Estimates, from a fitted model

# ML-estimated band gap energy [electron volts]; ML-estimated room-temperature thermal conductivity [W/mK]
WAg2Se4 is 1.6, 1.15
Ca3As0.02P1.98 is 1.7, 3.18
Bi13Rb3S15Se6 is 0.78, 0.60
Ag10Rb6As10Se2S21 is 2.1, 0.398
Gd2MnZnO6 is 2.3, 2.27
Fe0.02Al0.98Br3 is 4.3, 1.29
Hg2Cd3Mg2Rb2Te8 is 1.5, 0.384
C2IrI5.96Br0.04O18 is 2.0, 1.85
Sr2LaTaO6 is 4.6, 1.85
V0.25Mo0.75O2 is 0.68, 7.3
BaS3Sr2 is 4.0, 3.75
RbPb0.54Ge0.46I3 is 1.4, 0.309
monoclinic Rb2Si0.1Ag2Ge0.9S4 (#15) is 2.8, 0.453
K2GeP2S6 is 2.4, 1.17
Eu1.6Y0.4Ti2O7 is 2.9, 2.26
ZrTeO5 is 3.8, 7.3